Estimates for ideal, clean interfaces

ML-r²SCAN+rVV10 gives a film of tetragonal ZnSiAs₂(110) on orthorhombic InBr(110) a separation work of 0.49 J m⁻².